Properties predicted by machine learning for known or invented materials

* BL WTe2: ML-r2SCAN+rVV10 (remark: this method failed a lab check) work of adhesion (W_ad) 0.34 J/m2
* bilayer YCuH2Se6: ML-r2SCAN+rVV10 (remark: this method failed a lab check) work of adhesion (W_ad) 0.30 J/m2
* BL NbSiTe4: ML-r2SCAN+rVV10 (remark: this method failed a lab check) work of adhesion (W_ad) 0.34 J/m2
* BL Bi2S3: ML-r2SCAN+rVV10 (remark: this method failed a lab check) work of adhesion (W_ad) 0.27 J/m2